# Surrogate-model predictions (not simulated directly)

Q: What does ML-DFT-r2SCAN give for Zn₄MoHf [F-43m, no. 216]?
A: The wavelength (dip in reflectance) is 587 nm.